compound  symmetry  case  method  remark  result
Sc₇Sn₂B₁₀Bi  P3m1  -  ML-r²SCAN  -  bulk modulus B0 124 GPa
ZnMg₂TeS₂  Cmc2₁  (1 1 0) slab, from the bulk band edges  ML-HSE  -  E_vac − E_VBM 6.58 eV
Ba2SrO3  Immm  Li on Sr's site  ML-DD-RSH-CAM  further charges may be stable  charge-state transition level (0/−) referenced to the VBM 1.52 eV
crystalline Hf₃NbC₄ electrode on amorphous HfO₂  -  -  ML-r²SCAN  a learned potential made the glass  unrelaxed work of separation 1.91 J/m2
Y₂C₃N₆  R3̄c  calcium incorporated on the yttrium sublattice (CaY)  ML-r2SCAN with HSE06 band edges  further charges may be stable  charge-state transition level (0/−) referenced to the VBM 1.18 eV
GaZnSbTe  R3m  antimony vacancy (VSb), in the growth that favours it most  ML-r2SCAN+rVV10 with HSE06 band edges  further charges may be stable  energy of defect formation with the Fermi level at the gap centre 2.26 eV
amorphous SiO2/HfO2 with an oxide layer of 50% La and 50% Lu, at 3.6×10¹⁴ cations/cm²  -  -  ML-r²SCAN  a learned potential made the glass; this method failed a lab check; the HfO2 is largely crystalline  change in threshold voltage -0.449 V
NiC₄N₂H₈O₄ bilayer  -  -  ML-r2SCAN+rVV10  this method failed a lab check  interlayer separation energy 0.549 J/m2
ZnLiAsO₄  I4̄  -  ML-r²SCAN  -  average lattice thermal conductivity κL at 300 K without isotope scattering (Boltzmann transport equation, r2SCAN) 7.8 W/(m·K)
Ga₇In₄La  P3̄m1  -  ML-r²SCAN  -  bulk modulus B0 53 GPa
Ga₂O₃  C2/m  manganese incorporated on the gallium sublattice (MnGa)  ML-HSE  further charges may be stable  charge-state transition level (+/0) referenced to the VBM 1.90 eV
HfSnC6  P63mc  (11-20) surface  an ML model of the study of adsorption in HSE06+D4 (starting from r2SCAN+rVV10's structures)  -  ΔE_ads(CO) at the HSE06-D4 level -0.79 eV
Sn₃ZnCu₂Na₆  Imm2  -  ML-r2SCAN+rVV10  -  predicted band gap 0.00 eV
SnMgCu₂S₄  I4̄  -  ML-r²SCAN  -  shear modulus μ 27.1 GPa
Au₂PdIr₂MnZr₂  Cm  -  ML-r²SCAN  -  bulk modulus B0 183 GPa
Fe₇Ge₃  C2/m  migration of the germanium vacancy, path: the easiest  ML-r2SCAN on a learned potential's paths  -  migration barrier 0.68 eV
InPdLi  P6̄m2  -  ML-r²SCAN  -  shear modulus μ 22.1 GPa
Ca4Cu3In  Pmm2  -  ML-r²SCAN  -  shear modulus μ 16.4 GPa
amorphous Zr₀.₂Fe₀.₀₉Se₀.₇₁  -  -  ML-r2SCAN+rVV10  a learned potential made the glass  volumetric mass density 4.96 g/cm3
C13H8F3GeO  P-1  -  ML-r2SCAN+rVV10  -  hole eff. mass 5.3 m0
AgCl(100) covered by NbSi₂(101̄0)  -  -  ML-r2SCAN+rVV10 with HSE06 band edges  this method failed a lab check  electron Schottky barrier 0.64 eV
β-Al0.75In0.25GaO3/β-Al1.25In0.25Ga0.5O3 on β-In0.25Ga1.75O3(−201)  -  -  an ML model of a dielectric-dependent hybrid+SOC  this method failed a lab check  conduction band offset (β-Al₁.₂₅In₀.₂₅Ga₀.₅O₃ relative to β-Al₀.₇₅In₀.₂₅GaO₃) 0.24 eV
Na3Ni2Br7  I4/mmm  -  ML-r2SCAN+U  -  hole eff. mass 1.90 m0
YCu₂/AlGaSb₂(001)  -  -  ML-r2SCAN with HSE06 band edges  this method failed a lab check  electron Schottky barrier 0.18 eV